HfO2 (Pnma), Te on O's site
functional: ML-r2SCAN with HSE06 band edges
remark: further charges may be stable
(+1/0) charge transition level above the VBM: 2.05 eV

glassy O-Sb (18 at.% Sb, balance O)
functional: ML-r2SCAN+D3
remark: a learned potential made the glass
formation energy E_f: -1.85 eV per atom

TaOsSe4 bilayer
functional: ML-r2SCAN+rVV10
remark: this method failed a lab check
work of adhesion: 0.356 J/m^2

Zn3Mo2O9 (10-2) on BaSnO3 (100), coincidence cell 2
functional: ML-r2SCAN+rVV10 with HSE06 band edges
valence band offset of the film with respect to the substrate: -0.03 eV

TaN (110)/ML phosphorene
functional: ML-r2SCAN+rVV10 with HSE06 band edges
remark: this method failed a lab check
n-type SBH: 0.57 eV

crystalline Sc3Pb on an a-HfSiO4 substrate
functional: ML-r²SCAN
remark: a learned potential made the glass; this method failed a lab check
EWF: 3.68 eV

CaCu10Ga (Pmmm)
functional: ML-r²SCAN
unscreened plasma frequency: 5.90 eV

Bi3V on an a-Al2O3 substrate
functional: ML-r²SCAN
remark: a learned potential made the glass; this method failed a lab check
EWF: 4.34 eV